ML-r2SCAN+rVV10 with HSE06 band edges gives a cubic Ge(110)/cubic CdTe(110) heterostructure a barrier height for holes going from Ge to CdTe of 1.11 eV. an ML model of a dielectric-dependent hybrid+SOC predicts that the KxAg1−xNbO3 (x = 0.5)/SrZrO3 heterojunction (substrate: SrTiO3(001)) (remark: this method failed a lab check) has a barrier height for holes going from K0.5Ag0.5NbO3 to SrZrO3 of 0.87 eV. ML-r2SCAN+rVV10 predicts that Zr19.6Si18.4Li2O26.4N33.6 glass (remark: a learned potential made the glass) has an energy of formation of -2.17 eV/atom. ML-r2SCAN gives KZn2AcF8 (I-4m2, no. 119) an E_f of -3.28 eV/atom. ML-r2SCAN+D3 predicts that amorphous Ge56Te44 (remark: a learned potential made the glass) has a ΔE_f of 0.06 eV/atom. ML-r2SCAN+rVV10 predicts that Si2As2Se5 (P-3m1, no. 164) has an effective hole mass of 0.300 m0. ML-r2SCAN gives KZnGa2P3 (Ama2, no. 40) an α_V/3 at room temperature of 13.0 ppm/K. ML-r2SCAN+rVV10 predicts that C13H8V2OTe (C2, no. 5) has an estimated E_g of 1.35 eV. ML-r2SCAN predicts that a TiB/In2AsP(110) Schottky contact has an interface energy of 1.01 J m-2. ML-r2SCAN+rVV10 with HSE06 band edges gives Pnma Ir2Si(010) on F-43m AlSb(111)B (remark: this method failed a lab check) a Φ_Bn of 1.04 eV. ML-r2SCAN predicts that VPdSc (F-43m, no. 216) has an estimated E_g of 0.00 eV. ML-r2SCAN+U gives Fe2W2O9 (Cmc2_1, no. 36) (absolute temperature 300 K) an isotopically pure κ_ph of 3.05 W/m·K. ML-r2SCAN+rVV10 with HSE06 band edges gives the As_Mn defect in CaMn2As2 (I4/mmm, no. 139) (at the defect's most favorable μ limit) (remark: further charges may be stable) a defect formation energy E^f for a mid-gap Fermi level of 1.96 eV. ML-r2SCAN predicts that Ti3Bi2Sb2Ir3Ru8 (R3m, no. 160) has an E_f of -0.33 eV/atom. ML-r2SCAN with HSE06 band edges predicts that ReO3 on Si(111) (remark: this method failed a lab check) has a Φ_Bn of 0.55 eV. ML-r2SCAN with HSE06's shift gives Ca25.5Hf22.6O14N37.9 glass (remark: a learned potential made the glass; this method failed a lab check) an estimated Tauc gap of 2.90 eV. ML-r2SCAN+rVV10 with HSE06 band edges predicts that P2/c MgWO4(010) on Pmc21 ScAlN2(010) [wurtzite (10-10)], fit 2 has a barrier height for holes going from MgWO4 to ScAlN2 of -3.01 eV. ML-r2SCAN predicts that Ti6O7N3 (Cm, no. 8) has a bulk modulus B of 198 GPa. ML-r2SCAN with HSE06 band edges predicts that Hf3Rh5 on β-Ga2O3(-201) (remark: this method failed a lab check) has a Φ_Bn of -0.07 eV. ML-r2SCAN+U predicts that FeCrBiO6 (P4_2nm, no. 102) (absolute temperature 300 K) has an isotopically pure κ_ph of 7.3 W/m·K. ML-r2SCAN+rVV10 predicts that amorphous Nb58Ta42 oxide (remark: a learned potential made the glass) has an energy of formation of -2.91 eV/atom. ML-r2SCAN+rVV10 predicts that Ba8O7 (Cmme) has an elastic shear modulus of 25.6 GPa. ML-r2SCAN predicts that glassy zirconium-molybdenum-iridium-hafnium (59 at.% Zr, 24 at.% Mo, 9 at.% Ir and 8 at.% Hf) (remark: a learned potential made the glass) has an energy of formation of -0.05 eV/atom. ML-r2SCAN gives Pd2Pt9Ag (P4/mmm, no. 123) an elastic shear modulus of 64 GPa. ML-r2SCAN predicts that a PtCoO2/AlSb(110) Schottky contact has an interface energy of -3.88 J m-2. ML-r2SCAN predicts that Mg3Ti2O7 (P-1, no. 2) has an effective hole mass of 4.7 m0. ML-HSE06 predicts that As2Te2O9 (R-3c) has a high-frequency dielectric constant of 4.32. ML-r2SCAN+D3 predicts that silicon-arsenic-selenium glass (14 at.% Si, 10 at.% As and 76 at.% Se) (remark: a learned potential made the glass) has a ΔE_f of -0.15 eV/atom. ML-HSE06 gives the (01-15) CaCo2(PO4)2 surface (R-3, no. 148) (from the bulk band edges) an IP of 7.81 eV. ML-r2SCAN predicts that TaOBr3 (P2_1/m, no. 11) has a high-frequency dielectric constant of 4.24. ML-r2SCAN+rVV10 predicts that In-Zn-Sn-Hf-O glass (cation ratio In:Zn:Sn:Hf = 34:29:20:17) (remark: a learned potential made the glass) has a tensile modulus of 115 GPa. ML-r2SCAN predicts that Ba5Nb4O15 (P-3c1, no. 165) has a high-frequency dielectric constant of 4.62.